Estimated by a model fitted to DFT

ML-r²SCAN run on orthorhombic Si2N2O, interstitial vanadium diffusion, q=0 finished: migration barrier = 0.67 eV
estimated HSE06 run on bixbyite In2O3, Ca at an In site paired with interstitial O (remark: shallow levels aren't counted) finished: transition level above valence band (0/-1) = 1.66 eV
surrogate HSE06 run on InGaZnO4 (space group P2/m), P in place of one In atom paired with a vacancy on the In site, an ordered alloy finished: binding energy (positive if they attract) (Fermi level at the valence band's top) = 0.98 eV
ML-predicted HSE06 run on monoclinic ZrO2 (space group P21/c), Ni at an interstitial site adjacent to the Cl_O substitutional defect (remark: shallow levels aren't counted) finished: position of the 0/-1 level above the VBM = 4.8 eV
surrogate r2SCAN run on GaN (space group P63mc), Ta migration by the interstitial mechanism, wurtzite, charge +1 finished: diffusion barrier = 1.52 eV
surrogate r2SCAN run on WS2 (space group P63/mmc), Ga migration by the interstitial mechanism, bulk 2H, charge +1 finished: activation energy for migration = 1.3 eV
ML-estimated r2SCAN run on HfO2, As atom at an interstitial site in charge state +1, monoclinic finished: migration barrier = 2.72 eV
surrogate HSE06 run on zinc-blende AlAs, interstitial Ni atoms [+2] finished: migration enthalpy = 0.71 eV
surrogate HSE06 run on 4H-SiC (space group P63mc), Na at an interstitial site with Bi substituting for C as its nearest neighbour finished: binding energy (positive if they attract) (Bi_C(-1) + Na_i(+1) → Bi_C–Na_i(0)) = 0.93 eV
ML-predicted HSE06 run on wurtzite ZnO, nearest-neighbour configuration of Be on the Zn sublattice and an extra Na atom between lattice sites finished: complex binding energy with E_F at the valence band's top = 0.09 eV
surrogate HSE06 run on α-Al2O3 (space group R-3c), iron substituting for aluminum beside carbon substituting for aluminum (remark: shallow levels aren't counted) finished: energy of the +2/+1 transition above the valence band top = 1.15 eV
ML-estimated HSE06 run on α-quartz SiO2, substitutional Ba on the Si sublattice next to Sn in place of one Si atom (remark: shallow levels aren't counted) finished: 0/-1 level, VBM-referenced = 2.86 eV